Estimated by a model fitted to DFT

* C2/m NbAs2(001) on I41md NbAs(001): estimated r2SCAN+rVV10 work of separation 3.95 J/m²